Surrogate-model predictions

| Formula | Space group | System | Method | Remark | Result |
|---|---|---|---|---|---|
| 4H-SiC | P63mc | complex of Pt substituting for Si and a single O atom replacing C at nearest-neighbour separation | estimated HSE06 | - | pair binding energy (O_C(+1) + Pt_Si(-1) → O_C–Pt_Si(0)) 3.12 eV |
| wurtzite AlN | - | As on N's site next to La on Al's site | ML-estimated HSE06 | shallow levels aren't counted | CBM-referenced depth of ε(+3/+2) 4.91 eV |
| α-Al2O3 | - | Si_O-Ti_Al complex | ML-HSE06 | shallow levels aren't counted | +7/+5 level relative to the VBM 1.08 eV |
| diamond | - | one O atom in place of a host C atom immediately neighbouring a single In atom replacing C | estimated HSE06 | - | pair binding energy for a Fermi level at mid-gap 4.39 eV |
| monoclinic ZrO2 | - | nearest-neighbour configuration of Ni on the Zr sublattice and the Sc-on-Zr substitution | ML-estimated HSE06 | - | binding energy for Ni_Zr(-3) + Sc_Zr(-1) → Ni_Zr–Sc_Zr(-4) -0.36 eV |
| monoclinic HfO2 | - | complex of substitutional sodium on the hafnium sublattice and a phosphorus atom occupying an oxygen site | ML-estimated HSE06 | - | binding energy (positive if they attract) (Na_Hf(-3) + P_O(-1) → Na_Hf–P_O(-4)) -0.54 eV |
| wurtzite GaN | P63mc | one In atom in place of a host Ga atom and a single Na atom replacing Ga side by side | estimated HSE06 | - | energy lowering upon pairing, In_Ga(0) + Na_Ga(+1) → In_Ga–Na_Ga(+1) 0.02 eV |
| silicon | - | Al on Si's site next to Sc on Si's site | estimated HSE06 | - | E_B (neutral) 1.22 eV |